Machine-learning estimates, not calculations

crystal & method & remark & work of separation [J m⁻²] \\
\hline
Cu(111) on top of Al-ended aluminium diboride-type AlB2(0001) & ML-estimated r2SCAN+rVV10 & this method has passed no lab check, and failed one on pairs that react & 3.26 \\
ZrSi2-type HfGe2(021)/cubic YPd3(110) stack & ML-estimated r2SCAN+rVV10 & - & 3.26 \\
CoAl(110) on top of HfO2(−111) (baddeleyite type) & ML-estimated r2SCAN+rVV10 & this method failed a lab check: a work of adhesion's change between two substrates & 1.25 \\
Pnma SrCaSi(001) on Imm2 SrSi6N8(010) & ML-estimated r2SCAN+rVV10 & - & 1.77 \\
tetragonal Pd4Se(110)/tetragonal BaWO4(001) stack & ML-estimated r2SCAN+rVV10 & this method failed a lab check: work of separation & 0.84 \\
P63/mmc Ti2AlN(0001) on R-3m YOF(0001) & ML-estimated r2SCAN+rVV10 & this method failed a lab check: work of separation & 1.09 \\
tetragonal Ni2B(211)/orthorhombic Cu3Ge(001) stack & ML-estimated r2SCAN+rVV10 & - & 3.07 \\
cubic PbS(100)/kesterite Cu2ZnGeTe4(100) stack & ML-estimated r2SCAN+rVV10 & - & 0.25 \\
cubic YZn(110)/tetragonal Zr3Te(110) stack & ML-estimated r2SCAN+rVV10 & - & 2.77 \\
I4/mcm RbN3(001) on Fm-3m LiF(100) & ML-estimated r2SCAN+rVV10 & - & 0.18 \\
P21/m ZrSe3(001) on R-3c LaAlO3(10-14) & ML-estimated r2SCAN+rVV10 & - & 0.43 \\
perovskite LaRhO3(001)/sulvanite-type Cu3VSe4(110) stack & ML-estimated r2SCAN+rVV10 & - & 1.27 \\
rhombohedral TlSbTe2(10-14)/cubic K2O(110) stack & ML-estimated r2SCAN+rVV10 & - & 0.74 \\
orthorhombic LaScO3(111)/hexagonal LaBr3(10-10) stack & ML-estimated r2SCAN+rVV10 & - & 0.5 \\
NiAs-type RhTe(10-10)/orthorhombic LaGaO3(001) stack & ML-estimated r2SCAN+rVV10 & this method failed a lab check: work of separation & 0.43 \\
Heusler Co2FeGa(111)/rhombohedral Pt3Te4(0001) stack & ML-estimated r2SCAN+rVV10 & - & 2.32 \\